These calculated values have been blurred a little, so none is exact.

We consider the zirconium-sulfur pair (Zr$_{Al}$–S$_{N}$) in wurtzite aluminum nitride (P6$_3$mc), for which the approximate DFT-HSE06 transition level below conduction band (+1/0) is 1.6 eV.
Q: What is the approximate DFT-HSE06 transition level below conduction band (+2/0) for O on As's site next to O on As's site in zinc-blende AlAs (F-43m) (remark: the host may rearrange around O_As–O_As(0))? A: 1.3 eV.
The approximate DFT-HSE06 data give the transition level below conduction band (+1/0) for the vacancy-aluminum pair (V$_{Si}$–Al$_{Si}$) in zinc-blende silicon carbide (remark: Al_Si–v_Si(+1) can rearrange into a lower defect; Al_Si–v_Si(0) can rearrange into a lower defect; Al_Si–v_Si can rearrange into a lower defect) as about 2.2 eV.
For the transition level below conduction band (+1/0) for Na on Ca's site next to Y on Ca's site in CaF2 (Fm-3m), the approximate DFT-HSE06 value is about 8.8 eV.
Q: What is the approximate DFT-HSE06 transition level below conduction band (+2/0) for Ge on Al's site next to Hf on Al's site in α-Al2O3 (R-3c)? A: 3.2 eV.
The predicted transition level below conduction band (-2/-3) for the vacancy-nitrogen pair (V$_{O}$–N$_{O}$) in monoclinic hafnium oxide (remark: at or just beyond a band edge in HSE06), using approximate DFT-HSE06, is about -0.06 eV.
Modelling the zinc-germanium pair (Zn$_{Ga}$–Ge$_{Ga}$) in monoclinic gallium oxide with approximate DFT-HSE06, one finds that the transition level below conduction band (+1/0) is about 3.3 eV.
For the silicon-silicon pair (Si$_{Hf}$–Si$_{Hf}$) in ordered Hf$_{0.5}$Zr$_{0.5}$O$_2$ (Pc, long-range-ordered alloy), the transition level below conduction band (+1/0) expected from approximate DFT-HSE06 is 4.8 eV.
The approximate DFT-HSE06 result for the transition level below conduction band (0/-2) of B on Si's site next to interstitial Li in α-quartz SiO2 (P3221) (remark: the host may rearrange around B_Si–Li_i(-2); some electrons of B_Si–Li_i(-2) may be the host's own; B_Si–Li_i(-2) may not be converged) is about 0.2 eV.
According to approximate DFT-HSE06, the transition level below conduction band (0/-2) for Al on Si's site next to O on N's site in beta-Si3N4 (P63/m) (remark: the host may rearrange around Al_Si–O_N(-2)) equals about 1.2 eV.
For reference, the approximate DFT-HSE06 transition level below conduction band (-2/-4) for the hydrogen-fluorine pair (H$_{i}$–F$_{O}$) in wurtzite beryllium oxide (P6$_3$mc) (remark: some electrons of F_O–H_i(-4) may be the host's own; F_O–H_i(-4) may not be converged) is 0.40 eV.
If you need the transition level below conduction band (+2/0) for O on P's site next to O on P's site in zinc-blende GaP (F-43m) (remark: the host may rearrange around O_P–O_P(0)), approximate DFT-HSE06 gives about 1.27 eV.
Property: transition level below conduction band (-2/-4); system: the germanium-calcium pair (Ge$_{Zr}$–Ca$_{Zr}$) in monoclinic zirconia (P2$_1$/c); approximate DFT-HSE06 value: about 0.7 eV.
